Surrogate-model predictions

{"formula": "monoclinic HfO2", "case": "P occupying one Hf site next to a single S atom replacing O", "xc": "ML-predicted HSE06", "charge-neutral pair binding energy [eV]": 1.46}
{"formula": "β-Ga2O3", "sg": "C2/m", "case": "nearest-neighbor pair of an yttrium atom occupying a gallium site and substitutional tin on the gallium sublattice", "xc": "ML-estimated HSE06", "defect-pair binding energy for Sn_Ga(+1) + Y_Ga(0) → Sn_Ga–Y_Ga(+1) [eV]": -0.03}
{"formula": "periclase (MgO)", "case": "substitutional B on the Mg site directly beside substitutional Te on the O site", "xc": "ML-estimated HSE06", "remark": "shallow levels aren't counted", "0/-1 level, VBM-referenced [eV]": 5.89}
{"formula": "Al2O3", "case": "As_O-V_O pair in the -1 charge state, θ-phase", "xc": "surrogate r2SCAN", "long-range migration barrier [eV]": 4.11}
{"formula": "wurtzite BeO", "sg": "P63mc", "case": "nearest-neighbour pair of a vacancy on the O sublattice and an interstitial K atom", "xc": "ML-predicted HSE06", "complex binding energy for total charge 0 [eV]": 2.95}
{"formula": "hexagonal GaN", "case": "nearest-neighbor pair of a N_i interstitial and Hf replacing a Ga atom", "xc": "surrogate HSE06", "remark": "shallow levels aren't counted", "+1/0 ionization level above the VBM [eV]": 1.7}
{"formula": "Si2N2O", "sg": "Cmc21", "case": "vacant Si site and Re at a site normally held by Si on neighbouring sites", "xc": "ML-estimated HSE06", "remark": "shallow levels aren't counted", "energy of the -1/-2 transition above the valence band top [eV]": 3.51}
{"formula": "fluorite CaF2", "case": "As on the F site next to an extra, interstitial H atom", "xc": "estimated HSE06", "remark": "shallow levels aren't counted", "+1/0 level relative to the VBM [eV]": 4.09}
{"formula": "rhombohedral LaAlO3", "case": "Li_La-Sc_Al complex", "xc": "ML-estimated HSE06", "pair binding energy at total charge -2 [eV]": 0.32}
{"formula": "anatase TiO2", "case": "nearest-neighbor pair of Re substituting for Ti and Cl in place of one O atom", "xc": "surrogate HSE06", "binding energy of the pair in charge state +6 [eV]": -1.04}
{"formula": "zinc-blende CdTe", "case": "nearest-neighbor pair of a H interstitial and a Ta atom occupying a Cd site", "xc": "surrogate HSE06", "pair binding energy for a Fermi level at mid-gap [eV]": -0.17}
{"formula": "bulk hexagonal BN", "case": "K_B substitution next to a Cu interstitial", "xc": "ML-HSE06", "binding energy (positive if they attract) (K_B(0) + Cu_i(+1) → K_B–Cu_i(+1)) [eV]": 2.67}